Surrogate-model predictions

When a complex of substitutional Si on the Ge sublattice and a N_i interstitial in diamond-cubic Ge (space group Fd-3m) is calculated with ML-HSE06, the Fermi-level-dependent binding energy at the conduction band's bottom is 0.54 eV.
When one H atom in place of a host C atom paired with B at a site normally held by C at nearest-neighbour distance in 4H-SiC is calculated with estimated HSE06 (remark: shallow levels aren't counted), the -1/-2 charge-state transition energy above the VBM is 1.79 eV.